Surrogate-model predictions

formula  functional  remark  work of separation [J/m²]
CrB-type TaB(001)/monoclinic CuAl(112̄)  ML-r2SCAN+rVV10  -  4.1
orthorhombic Ba₂ZnAs₂(110)/orthorhombic LiC(112)  ML-r2SCAN+rVV10  -  0.6
cubic LiZn(111)/tetragonal YSi₂(103)  ML-r2SCAN+rVV10  -  1.4
hexagonal Ta₃AlC₂(0001)/orthorhombic PtGe(101)  ML-r2SCAN+rVV10  -  4.1
monoclinic NbSe₃(101̄)/hexagonal Be(0001)  ML-r2SCAN+rVV10  -  0.3
bcc W(100)/hexagonal TaSi₂(0001)  ML-r2SCAN+rVV10  -  5.2
fcc Cu(110)/cubic Nb₃Ge(110)  ML-r2SCAN+rVV10  -  4
P-3m1 TiTe2(0001) on Pna21 ZnCl2(010)  ML-r2SCAN+rVV10  this method failed a lab check: work of separation  0.2
Pnnm CrB4(100) on Pm-3m SrTiO3(100)  ML-r2SCAN+rVV10  this method failed a lab check: work of separation  3.3
Cd(0001)/TiC(001) (rock salt type) stack  ML-r2SCAN+rVV10  this method has passed no lab check, and failed one on pairs that react  1.3
W(110)/Ti-terminated PbTiO₃(100) (tetragonal perovskite type) stack  ML-r2SCAN+rVV10  this method failed a lab check: a work of adhesion's change between two substrates  2.4
hexagonal WC(101̄0)/rhombohedral MoS₂(0001)  ML-r2SCAN+rVV10  this method failed a lab check: work of separation  0.5
cubic BaF₂(110)/PbFCl-type BaHBr(001)  ML-r2SCAN+rVV10  -  0.3
Ca(111)/LiAlO₂(100) (γ-LiAlO2 type) stack  ML-r2SCAN+rVV10  this method failed a lab check: a work of adhesion's change between two substrates  0.4
C49 ZrSi₂(021)/fcc Al(110)  ML-r2SCAN+rVV10  -  2.1
hexagonal Mg(101̄1)/cubic PbSe(110)  ML-r2SCAN+rVV10  this method failed a lab check: work of separation  0.9
orthorhombic RuB₂(110)/tetragonal Ga₂Te₅(101)  ML-r2SCAN+rVV10  this method failed a lab check: work of separation  1.3
hexagonal LiPd(101̄1)/L12 NbIr₃(111)  ML-r2SCAN+rVV10  -  3.7
Fm-3m Yb(100) on Fm-3m Ag(111)  ML-r2SCAN+rVV10  -  2
I4/mcm Ta2Si(211) on Pnma ThS2(100)  ML-r2SCAN+rVV10  this method failed a lab check: work of separation  1.8
orthorhombic HfTe₅(010)/cubic CdF₂(111)  ML-r2SCAN+rVV10  this method failed a lab check: work of separation  0.3
rhombohedral RbLuSe₂(112̄0)/orthorhombic LaAsTe(101)  ML-r2SCAN+rVV10  -  0.6
fcc Al(100)/cubic Li₂AgSb(100)  ML-r2SCAN+rVV10  this method failed a lab check: work of separation  1.2
C2/m Ni3Sn4(001) on Pm-3m FeRh(110)  ML-r2SCAN+rVV10  -  3